Machine-learning estimates, not calculations

β-gallia-structured Ga<sub>2</sub>O<sub>3</sub>(100) covered by Ni(111); surrogate r²SCAN+rVV10 (remark: this method failed a lab check: a work of adhesion's change between two substrates); ideal work of separation 1.25 J/m²